Rough figures, taken from calculations and perturbed at random

1. hexagonal SiC (space group P63mc, #186), Si-vacancy-assisted migration of Si-site Te, 4H, charge state -2: approximate HSE06 migration barrier in the (0 0 1) plane 4.58 eV
2. cubic AlAs (space group F-43m, #216), N_i diffusion, zinc-blende, charge state -1: approximate HSE06 3D migration barrier 1.43 eV
3. InP (space group F-43m), Sn migration by the vacancy mechanism, zinc-blende, on In's site, paired with a vacancy of In, charge -2: approximate r2SCAN 3D migration barrier 1.13 eV
4. cubic ZnTe (space group F-43m, #216), P_i diffusion, zinc-blende, charge state +1: approximate r2SCAN 3D migration barrier 0.5 eV
5. CdTe (space group F-43m), Ni migration by the interstitial mechanism, zinc-blende, charge +1, unpaired electrons: 1: approximate r2SCAN (remark: The search reached its limit of time before it had tried every likely hop, so a lower path is likelier than usual) 3D migration barrier 0.4 eV
6. Si3N4 (space group P63/m), Sn migration by the interstitial mechanism, β-phase, charge 0: approximate r2SCAN migration energy along [0 0 1] 0.54 eV
7. cubic Mo (space group Im-3m, #229), F_i diffusion, bcc: approximate r2SCAN 3D migration barrier 0.18 eV
8. cubic GaAs (space group F-43m, #216), Sn_i diffusion, zinc-blende, charge state 0: approximate HSE06 (remark: The lowest form's or the saddle's largest moves, in the smaller cell and then in HSE06, add up to over 0.8 Å, so HSE06's value is less sure) 3D migration barrier 0.75 eV